{"compound": "TlBa2LaTi4O12", "space_group": "Amm2", "system": "(001) surface, from the bulk band edges", "method": "ML-HSE06", "ionization potential (IP) [eV]": 5.50}
{"compound": "LuScMoCl2O5 (010)", "space_group": "C2/m, #12", "system": "from the bulk band edges", "method": "ML-r²SCAN", "ionization potential (IP) [eV]": 8.05}
{"compound": "double half-Heusler Ti2Ni2InSb (105)", "system": "from the bulk band edges", "method": "ML-r²SCAN", "ionization potential (IP) [eV]": 4.46}
{"compound": "Bi3ThGe5BO18 (10-1)", "space_group": "P1, #1", "system": "from the bulk band edges", "method": "ML-HSE06", "ionization potential (IP) [eV]": 7.72}
{"compound": "CaLaYO4 (110)", "space_group": "Cmm2, #35", "system": "from the bulk band edges", "method": "ML-r²SCAN", "ionization potential (IP) [eV]": 4.59}
{"compound": "BaUTiO6 (10-2)", "space_group": "P21/c, #14", "system": "from the bulk band edges", "method": "ML-r²SCAN", "ionization potential (IP) [eV]": 6.56}
{"compound": "Y2HgS4 (121)", "space_group": "Pnma, #62", "system": "from the bulk band edges", "method": "ML-HSE06", "ionization potential (IP) [eV]": 6.82}
{"compound": "MnFe2F8 (100)", "space_group": "Cmmm, #65", "system": "from the bulk band edges", "method": "ML-r2SCAN+U", "ionization potential (IP) [eV]": 7.36}
{"compound": "Rb2PuO2Cl4 (001)", "space_group": "C2/m, #12", "system": "from the bulk band edges", "method": "ML-r2SCAN+rVV10", "ionization potential (IP) [eV]": 6.62}
{"compound": "AgAsSe3 (110)", "space_group": "Cmce, #64", "system": "from the bulk band edges", "method": "ML-HSE06", "ionization potential (IP) [eV]": 5.55}
{"compound": "CsYSe4 (100)", "space_group": "P4/nbm, #125", "system": "from the bulk band edges", "method": "ML-HSE06", "ionization potential (IP) [eV]": 4.41}
{"compound": "CsErCdTe3 (001)", "space_group": "Cmcm, #63", "system": "from the bulk band edges", "method": "ML-r2SCAN+rVV10", "remark": "4f levels left out", "ionization potential (IP) [eV]": 4.51}
{"compound": "Cu2SiSeS2 (010)", "space_group": "Imm2, #44", "system": "from the bulk band edges", "method": "ML-HSE06", "ionization potential (IP) [eV]": 5.32}
{"compound": "SrOS (112)", "space_group": "I4/mmm, #139", "system": "from the bulk band edges", "method": "ML-HSE06", "ionization potential (IP) [eV]": 4.49}
{"compound": "LiHF2 (10-14)", "space_group": "R-3m, #166", "system": "from the bulk band edges", "method": "ML-r²SCAN", "ionization potential (IP) [eV]": 9.46}
{"compound": "Ba2TaFe5O12", "space_group": "P3m1", "system": "(0001) surface, from the bulk band edges", "method": "ML-HSE06", "ionization potential (IP) [eV]": 4.99}
{"compound": "RbNb2PSe10 (11-3)", "space_group": "Pc, #7", "system": "from the bulk band edges", "method": "ML-r2SCAN+rVV10", "ionization potential (IP) [eV]": 5.08}
{"compound": "NiSb2O6 (100)", "space_group": "Pbcn, #60", "system": "from the bulk band edges", "method": "ML-HSE06", "ionization potential (IP) [eV]": 8.61}
{"compound": "TlNdSe2S7 (10-1)", "space_group": "P21/c, #14", "system": "from the bulk band edges", "method": "ML-HSE06", "remark": "4f levels left out", "ionization potential (IP) [eV]": 5.78}
{"compound": "Rb2Na2TeSe (104)", "space_group": "P4mm, #99", "system": "from the bulk band edges", "method": "ML-r2SCAN+rVV10", "ionization potential (IP) [eV]": 3.95}
{"compound": "MnV4GeO11", "space_group": "P-1", "system": "(001) surface, from the bulk band edges", "method": "ML-r²SCAN", "ionization potential (IP) [eV]": 5.19}
{"compound": "K2MnGeF6 (0001)", "space_group": "R-3, #148", "system": "from the bulk band edges", "method": "ML-HSE06", "ionization potential (IP) [eV]": 4.99}
{"compound": "RaTi(BO3)2 (01-18)", "space_group": "R-3m, #166", "system": "from the bulk band edges", "method": "ML-HSE06", "ionization potential (IP) [eV]": 7.06}
{"compound": "LaYScAlO6 (102)", "space_group": "P21, #4", "system": "from the bulk band edges", "method": "ML-r²SCAN", "ionization potential (IP) [eV]": 6.34}
{"compound": "C28H34 (-111)", "space_group": "P-1, #2", "system": "from the bulk band edges", "method": "ML-r²SCAN", "ionization potential (IP) [eV]": 5.13}
{"compound": "Mg3Al2N4", "space_group": "P21/c", "system": "(100) surface, from the bulk band edges", "method": "ML-HSE06", "ionization potential (IP) [eV]": 4.90}
{"compound": "K3Na3Li2Tc4O12 (111)", "space_group": "C2/c, #15", "system": "from the bulk band edges", "method": "ML-HSE06", "ionization potential (IP) [eV]": 3.72}
{"compound": "Zn2Sn2As3P (110)", "space_group": "P422, #89", "system": "from the bulk band edges", "method": "ML-r²SCAN", "ionization potential (IP) [eV]": 5.02}
{"compound": "LiFeF6", "space_group": "R-3", "system": "(0001) surface, from the bulk band edges", "method": "ML-HSE06", "ionization potential (IP) [eV]": 11.63}
{"compound": "RbScCr2O8 (0001)", "space_group": "P-3m1, #164", "system": "from the bulk band edges", "method": "ML-HSE06", "ionization potential (IP) [eV]": 7.05}
{"compound": "CaZr2F10 (110)", "space_group": "C2/c, #15", "system": "from the bulk band edges", "method": "ML-HSE06", "ionization potential (IP) [eV]": 11.21}
{"compound": "Ca3PbS4", "space_group": "I-43m", "system": "(110) surface, from the bulk band edges", "method": "ML-HSE06", "ionization potential (IP) [eV]": 5.00}